Crystal, Space group, Functional, K0 [GPa]
Cs₃BO₃, P4₂/n, ML-DFT (r2SCAN), 24.6